Estimates, from a fitted model

For each compound: ML-estimated band-gap energy [electron-volts]; ML-estimated thermal conductivity [W m⁻¹ K⁻¹]; ML-estimated dielectric constant; ML-estimated highest phonon frequency [cm-1]
Mo0.05W0.95S2 2.08 100 11.2 454
CsSb$_{0.99}$Ga$_{0.01}$S$_2$ 2.38 0.8 16.0 340
Ba2LaGaTe5 1.15 0.59 16.2 210
europium scandium copper selenide EuScCuSe$_3$ 1.40 1.3 18.8 234
sodium tin bromide NaSn$_2$Br$_5$ 3.08 0.45 24.1 174
Ti0.69Ge0.31O2 3.16 5.7 46.2 854
Bi$_{0.3}$Sb$_{1.7}$Se$_{2.73}$S$_{0.27}$ 1.03 0.63 94 253
neodymium lanthanum iron oxide Nd$_{0.0288}$La$_{0.9312}$FeO$_3$ 2.15 5.3 30.5 655